Neither calculated nor measured, every value below is a machine-learned model's estimate of what the named method would find. Some random noise has been added.

With exchange and correlation described by ML-predicted HSE06, the attachment energy (one extra neutral interstitial joining a neutral cluster, positive if bound) for one Ta atom in an interstitial position held at a complex of one vacancy and three Be on adjoining lattice sites in Si (Fd-3m) is 2.7 eV.
ML-predicted HSE06 | silicon with a single Sc interstitial sitting right next to an extra H atom between lattice sites (remark: all defects neutral) | pair binding energy | 1.6 eV
We report the ML-predicted HSE06 pair binding energy for substitutional As in the first coordination shell of Hf occupying one Ge site in germanium (remark: all defects neutral) as 1.47 eV.
For reference, the ML-predicted HSE06 cumulative binding energy for the PSb3V complex in germanium (remark: all defects neutral) is about 6.03 eV.
Our ML-predicted HSE06 estimate of the binding energy (energy released when two neutral defects form a neutral pair) for the first-neighbour pair formed by substitutional B on the Si site and S at an interstitial site in SiGe is 0.95 eV.
For one Zn atom in place of a host Si atom adjacent to substitutional Bi on the Si site in Si (Fd-3m), the neutral-pair binding energy (positive when the pair is more stable than its separate neutral parts) at the ML-predicted HSE06 level of theory is 2.0 eV.
For the binding energy of the first-neighbour pair formed by Cd at a site normally held by Si and Ru at a site normally held by Si in SiGe, ordered as zinc blende (the real alloy is random) (remark: all defects neutral), ML-predicted HSE06 yields about 0.4 eV.
Based on ML-predicted HSE06, the incremental interstitial binding energy for a vacancy with one P on neighbouring lattice sites in silicon after capturing vanadium at an interstitial site (remark: all defects neutral) is estimated at 2.95 eV.
Turning to a single Cr atom replacing Ge as a nearest neighbour of Na at a site normally held by Si in SiGe, the ML-predicted HSE06 neutral-pair binding energy amounts to 1.8 eV.
ML-predicted HSE06 puts the interstitial trapping energy for silicon containing the Co interstitial attached to the vacancy-centred N4V cluster (remark: all defects neutral) at 0.9 eV.
The pair binding energy for SiGe, ordered as zinc blende (the real alloy is random) with an interstitial Na atom sitting right next to a single B atom replacing Si (remark: all defects neutral), according to ML-predicted HSE06, is 1.3 eV.
Within the ML-predicted HSE06 approximation, the interstitial binding energy (relative to the existing neutral cluster and a distant neutral interstitial, positive if bound) for Cl at an interstitial site bound to the B2V complex in silicon takes the value 4.5 eV.
